ScZr7 in #187 | ML-r2SCAN meta-GGA | C33 158 GPa
ZnPtIr6 in #146 | ML-r2SCAN meta-GGA | C33 525 GPa
CoPt6Zn in P4/mmm | ML-r2SCAN meta-GGA | C33 323 GPa
La2AgAlSe5 in #36 | ML-r2SCAN meta-GGA | C33 93 GPa
CuFe2AuH2I in #2 | ML-r2SCAN+rVV10 | C33 61 GPa
SrCaTaVMo2O12 in P-1 | ML-r2SCAN+U | C33 154 GPa
La3FeMo4 in #47 | ML-r2SCAN meta-GGA | C33 121 GPa
RbAuO2 in Pmmm | ML-r2SCAN meta-GGA | C33 99 GPa
Ba2GdBiC in #11 | ML-r2SCAN+rVV10 | C33 55 GPa
Cu2PbS3 in #142 | ML-r2SCAN meta-GGA | C33 80 GPa
CBi in #60 | ML-r2SCAN+rVV10 | C33 54 GPa
ZrZn2Ca in I4/mmm | ML-r2SCAN meta-GGA | C33 100 GPa
SrIrF6 in #148 | ML-r2SCAN+U | C33 45 GPa
CaPdAlSi2 in #119 | ML-r2SCAN meta-GGA | C33 200 GPa
Ru2As in #62 | ML-r2SCAN meta-GGA | C33 337 GPa
Ba2InBiAs in #11 | ML-r2SCAN+rVV10 | C33 44 GPa
KCu2H3Se2O10 in R32 | ML-r2SCAN meta-GGA | C33 88 GPa
Mn2Pt2W3O in P-31m | ML-r2SCAN meta-GGA | C33 343 GPa
Zn3Hg3S8 in P4/mmm | ML-r2SCAN+rVV10 | C33 74 GPa
MgPt2CrO6 in #65 | ML-r2SCAN meta-GGA | C33 418 GPa
Zr2Mg3 in #129 | ML-r2SCAN meta-GGA | C33 71 GPa
BaCaCoGe2Se5 in #111 | ML-r2SCAN+rVV10 | C33 67 GPa
MgAg2RhAs6 in #71 | ML-r2SCAN meta-GGA | C33 127 GPa
Ba4AlGe3 in #25 | ML-r2SCAN meta-GGA | C33 51 GPa